Machine-learning estimates, not calculations

| Formula | Case | Theory | Remark | (+3/+2) triple donor level above the valence band [eV] |
|---|---|---|---|---|
| monoclinic HfO<sub>2</sub> | Li–C defect pair (Li<sub>i</sub>–C<sub>Hf</sub>) | ML-predicted hybrid DFT (HSE06) | shallow levels aren't counted | 0.17 |